| Crystal | Symmetry | System | Theory | Remark | Result |
|---|---|---|---|---|---|
| trigonal Sr3C6P2 | P-3m1 | - | ML-r2SCAN | - | estimated electronic band gap 0.00 eV |
| Ba3AlSb | C2/m | - | ML-r2SCAN+rVV10 | - | ħω_p 1.15 eV |
| NaBeB3O6 | Pna21 | (120) surface | ML-r2SCAN | - | ionization potential (IP) 6.05 eV |
| ruthenium (11-20)/antimonene monolayer junction | - | - | ML-r2SCAN+rVV10 | - | energy per unit area to separate the interface into unrelaxed slabs 4.67 J/m^2 |
| β-Al0.25In0.5Ga1.25O3/β-AlGaO3 grown on β-Al0.75In0.5Ga0.75O3(010) | - | - | an ML model of a dielectric-dependent hybrid + SOC | this method failed a lab check | conduction-band edge of the second layer above that of the first layer 1.23 eV |
| triclinic Ni2CdGeTe2S2 | P-1 | (001)-oriented surface | ML-r2SCAN | - | specific surface energy 0.24 J/m^2 |
| monoclinic NaPZr3F6 | C2/m | - | ML-r2SCAN and r2SCAN+rVV10 | - | ε(0) 11.9 |
| monoclinic KPrP4O12 | P21 | (10-2)-oriented surface | ML-r2SCAN | 4f levels left out | ionization potential (IP) 6.95 eV |
| hexagonal Zn3CoN16 | P63mc | - | ML-r2SCAN | - | enthalpy of formation 0.26 eV atom⁻¹ |
| CHLiN2 | P212121 | (001) surface, from the bulk band edges | ML-r2SCAN+rVV10 | - | ionization potential (IP) 6.06 eV |
| hexagonal Tl3InSb4O10 | P63 | - | ML-r2SCAN | - | ε(0) 13.1 |
| tetragonal BaVSi2O6 | I4/m | at 300 kelvin | ML-r2SCAN | - | lattice thermal conductivity κl in the absence of isotopic disorder 3.03 W/(m·K) |